Approximate values from a learned model for materials that may not exist (not calculations):

Formula & Space group & Case & Theory & Remark & Result \\
\hline
Br5 Cl1 Rb2 W1 & Fmm2, no. 42 & - & ML-r2SCAN+U+rVV10 & - & shear modulus μ 7.5 GPa \\
Cs2 K1 Nb1 Se4 & Cmc2$_{1}$, no. 36 & - & ML-HSEsol & - & enthalpy of formation -1.28 eV atom⁻¹ \\
Cs$_{2}$SeO$_{3}$ (caesium selenite) & Pnma, no. 62 & - & ML-r2SCAN & - & effective mass (holes) 7.4 m_0 \\
amorphous SiO2/HfO2 with an oxide layer of 75% Li and 25% Nb & - & - & ML-r2SCAN & a learned potential made the glass; this method failed a lab check; the HfO2 is largely crystalline & ΔV$_{T}$ -0.805 V \\
amorphous Zr53Bi19Si16La12 oxide & - & - & ML-r2SCAN with HSE06's shift & a learned potential made the glass; this method failed a lab check & predicted optical band gap (Tauc) 4.31 eV \\
B1 Ni1 Ta1 & Pnma, no. 62 & - & ML-r2SCAN & - & bulk resistivity at room temperature 36.7 micro-ohm cm \\
S$_{78}$As$_{22}$ glass & - & - & ML-r2SCAN & a learned potential made the glass & static dielectric constant 6.41 \\
Ce1 F4 Rb1 & Pnma, no. 62 & - & ML-r2SCAN+U and HSE06 & - & ε(0) 9.2 \\
ReOsSi2P & Pbcn & - & ML-r2SCAN & - & effective mass (holes) 0.52 m_0 \\
Fm-3m TmN(100) on Ibam SiS2(100) & - & - & ML-r2SCAN+rVV10 with HSE06 band edges & 4f levels left out & valence band discontinuity ΔE$_{v}$ (positive if higher in TmN) 3.09 eV \\
ferroelectric orthorhombic ZrO$_{2}$(110) covered by trigonal CaSb$_{2}$O$_{6}$(10$\bar{1}$2), fit 2 & - & - & ML-r2SCAN+rVV10 with HSE06 band edges & - & valence band discontinuity ΔE$_{v}$ (positive if higher in CaSb$_{2}$O$_{6}$) -0.79 eV \\
trigonal SrMg$_{2}$N$_{2}$(10$\bar{1}$1)/cubic Sc$_{3}$InN(110) & - & - & ML-r2SCAN+rVV10 & this method failed a lab check & interface separation energy 1.62 J m⁻² \\
Al$_{0.8}$Zr$_{0.16}$Si$_{0.04}$O$_{0.64}$N$_{0.64}$ glass & - & - & ML-r2SCAN & a learned potential made the glass & static dielectric constant 12.3 \\
RhPtCo4 & F-43m & (210) surface & ML-r2SCAN & - & WF 4.67 eV \\
amorphous Hf72Y22Al6 oxynitride with 65% N & - & - & ML-r2SCAN with HSE06's shift & a learned potential made the glass; this method failed a lab check & predicted optical band gap (Tauc) 3.05 eV \\
Ga5 Mn1 & I4/mcm, no. 140 & - & ML-r2SCAN & - & plasma energy 3.64 eV \\